Estimated by a model fitted to DFT

Calculations on the Cl_O-Te_O pair in α-Al2O3 with ML-estimated HSE06 yield a binding energy of the -1 complex of 0.97 eV.

Calculations on the Be interstitial and substitutional Cl on the C site side by side in 3C-SiC with estimated HSE06 yield a E_B (neutral) of 0.93 eV.

Calculations on the Zn_Al substitutional defect next to Fe substituting for Al in wurtzite AlN with surrogate HSE06 yield a binding energy (positive if they attract) (Fe_Al(+1) + Zn_Al(0) → Fe_Al–Zn_Al(+1)) of 0.16 eV.

Calculations on Ti on the Ga site beside Sc substituting for Ga in InGaZnO4 (P2/m) (an ordered alloy) with ML-estimated HSE06 yield a binding energy (positive if they attract) (between neutral defects) of 0.12 eV.

With surrogate HSE06, we obtain for the Ga_B-S_N pair in cubic BN a binding energy with the Fermi level at mid-gap of -0.44 eV.

Calculations on the Al_Hf-V_Zr pair in HfZrO4 (Pc) (an ordered alloy) with ML-predicted HSE06 yield a binding energy, neutral complex from neutral partners of 1.06 eV.

With ML-estimated HSE06, we obtain for a vacancy on the tungsten site beside a strontium atom occupying a tungsten site in 2H-WS2 (P63/mmc) a binding energy (positive if they attract) (between neutral defects) of 2.83 eV.

With ML-predicted HSE06, we obtain for N on the Te site paired with an extra, interstitial Be atom in ZnTe (F-43m) a pair binding energy at total charge +1 of 1.54 eV.

Calculations on the first-neighbour pair formed by Zr occupying one Ca site and a single Ti atom replacing Ca in fluorite CaF2 with estimated HSE06 yield a charge-conserving binding energy for Ti_Ca(0) + Zr_Ca(+2) → Ti_Ca–Zr_Ca(+2) of 0.6 eV.

With estimated HSE06, we obtain for a nearest-neighbor pair of interstitial N and a F_i interstitial in zinc-blende ZnS (F-43m) a charge-conserving binding energy for F_i(-1) + N_i(-1) → F_i–N_i(-2) of -0.1 eV.

With ML-HSE06, we obtain for the nearest-neighbour configuration of the Nb_Zr substitutional defect and substitutional Be on the Zr site in monoclinic ZrO2 (P21/c) a binding energy of the complex formed via Be_Zr(-2) + Nb_Zr(0) → Be_Zr–Nb_Zr(-2) of 0.18 eV.

With surrogate HSE06, we obtain for a single P atom replacing Si paired with an extra Fe atom between lattice sites at nearest-neighbour distance in β-Si3N4 (P63/m) a binding energy (positive if they attract) (Fermi level at the valence band's top) of -1.25 eV.